Machine-learning estimates for known or invented materials (not calculations):

Within ML-r2SCAN+rVV10, the CoAl(110)–rock salt-type LiCl(001) interface (remark: this method failed a lab check) is found to have a W_adh (upper limit 2 × metal surface energy) of 0.344 J m-2.